Estimated by a model fitted to DFT

formula  theory  remark  interfacial work of separation [J/m^2]
P4$_2$/mnm Ti$_2$N(210)/P$\bar{6}$m2 NbN(10$\bar{1}$0)  surrogate r2SCAN+rVV10  -  4.41
R-3 Pd20Te7(01-12) on Pm-3m FeCo(110)  surrogate r2SCAN+rVV10  -  2.85
Fm$\bar{3}$m PaN(111)/Fm$\bar{3}$m ThSe(100)  surrogate r2SCAN+rVV10  -  1.95
P$\bar{6}$m2 MoP(10$\bar{1}$1)/Pm$\bar{3}$m TiRe(110)  surrogate r2SCAN+rVV10  -  5.03
P63/m Nb3Se4(10-10) on P63mc CdS(11-20)  surrogate r2SCAN+rVV10  this method failed a lab check: work of separation  0.81
P4$_2$/ncm AuBr(001)/Pm$\bar{3}$m Sr$_3$BiN(110)  surrogate r2SCAN+rVV10  -  0.87
Fm$\bar{3}$m HoS(100)/Fm$\bar{3}$m CdF$_2$(110)  surrogate r2SCAN+rVV10  this method failed a lab check: work of separation  2.06
Pa$\bar{3}$ PdSb$_2$(111)/P6$_3$22 Ni$_3$N(0001)  surrogate r2SCAN+rVV10  -  2.81
P6/mmm TiB$_2$(10$\bar{1}$1)/R$\bar{3}$m RbTbS$_2$(10$\bar{1}$4)  surrogate r2SCAN+rVV10  this method failed a lab check: work of separation  1.1
Fm-3m K2PdCl6(111) on P21/m PbTi3O7(001)  surrogate r2SCAN+rVV10  -  0.4
Pm$\bar{3}$m TmTl(110)/C2/m Nb$_6$C$_5$(11$\bar{1}$)  surrogate r2SCAN+rVV10  -  2.91
Fm$\bar{3}$m NiSi$_2$(111)/C2/c Ta$_2$O$_5$(110)  surrogate r2SCAN+rVV10  this method failed a lab check: work of separation  1.15
Pm$\bar{3}$m LaSn$_3$(110)/P6$_3$/mcm Sc$_5$Ge$_3$(10$\bar{1}$0)  surrogate r2SCAN+rVV10  -  2.11
I4/mmm Y$_2$BiO$_2$(001)/R$\bar{3}$m PtTe(0001)  surrogate r2SCAN+rVV10  -  2.04
C2/c GdNbO$_4$(110)/R$\bar{3}$m CdCl$_2$(0001)  surrogate r2SCAN+rVV10  -  0.4
Fm-3m Pt(111) on P6/mmm ZrB2(10-11)  surrogate r2SCAN+rVV10  -  4.51